Estimates for ideal, clean interfaces

ML-estimated r2SCAN+rVV10 gives Cmcm NbB(001) on P6/mmm ScB2(11-20) an ideal work of separation (W_sep) of 3.9 J/m^2.